Cs3Hg2SnBi [P21/m] by ML-r2SCAN → elastic constant C12 7 GPa